Predictions of a model fitted to DFT for materials that may not exist:

Within ML-DFT (r2SCAN), HfSi2 in contact with GaN(10-10) is found to have an interface energy E_int of 0.62 J m⁻².
Within ML-DFT (r2SCAN), PtGe in contact with BeTe(110) is found to have an interface energy E_int of 0.99 J m⁻².
Sc5Si3 in contact with Si(111), with interfacial Pd was studied in ML-DFT (r2SCAN), where its interface energy E_int equals 0.23 J m⁻².
Within ML-DFT (r2SCAN), Y on c-BN(001) is found to have an interface energy E_int of 0.93 J m⁻².